compound & symmetry & method & ωp [eV] \\
\hline
Sr₂Fe₃Sb₆Pt & P6̄m2 & ML-r²SCAN & 2.5 \\